Compound  Space group  Method  Debye temperature TD [K]
Ag₁₂Cs₃Mo₆O₂₅  C2/m  ML-r2SCAN+U  181
Zr4CuN  P4/mcc  ML-r2SCAN  344
Cr₂TiV₂  Cmcm  ML-r2SCAN  367
Lu2Zr3Bi12Se3O24  P4/mmm  ML-r2SCAN  282
OSr₂Zn₃  P4/mmm  ML-r2SCAN  277
CaIn₂Mg₂Sr  P3̄m1  ML-r2SCAN  275
BiCu₃  Pm3̄m  ML-r2SCAN  215
Bi₅Pd₁₃  P3̄m1  ML-r2SCAN  187
Ge₆MnN₈  Imm2  ML-r2SCAN  534
Au₃Ba₂PtSb₄  P2/m  ML-r2SCAN+rVV10  166
Ca₄MoO₆  C2/c  ML-r2SCAN+U  530
S₅SnY₂  P2₁/c  ML-r2SCAN  338
Cl₃OPa  C2/m  ML-r2SCAN+rVV10  180
C₁₄H₁₂N₄TiSe₂  Pc  ML-r2SCAN+rVV10  249
S₉Sc₅Si₂Ti₂  I4/m  ML-r2SCAN  486
Ca₄N₈Ta₃Zr  R3̄m  ML-r2SCAN  640
AlHf₂Pd₉  P4/mmm  ML-r2SCAN  350
F₄FrGa  Cmc2₁  ML-r2SCAN  235
MnSi  C2/m  ML-r2SCAN  576
LaNp₂Rh₂  P4/mbm  ML-r2SCAN  162
Ga₂₆InN₂₇  Fm3̄m  ML-r2SCAN  662
BaFe₂La₂Tc₄  P6̄m2  ML-r2SCAN  192
Ga₄InS₇  Pmn2₁  ML-r2SCAN  252
LaCu4P8  I4/mmm  ML-r2SCAN  427
Cu₃Zn₂Zr₃  Pmmm  ML-r2SCAN  284
Al₉LaNi₂  P6/mmm  ML-r2SCAN  422
InNb₄Pt₂Ru₄Sc₅  P3̄m1  ML-r2SCAN  356
CaCuGaPt  F4̄3m  ML-r2SCAN  189
Ag₃Ga₂Mn₄Ni₆Pd₉  P3̄m1  ML-r2SCAN  326
Te₃Ti₂  P3̄1c  ML-r2SCAN  266
Ba₄Sn₁₁Zr₄  Pm  ML-r2SCAN  233
Al₄SiV₃Zr₁₄  C2/m  ML-r2SCAN  343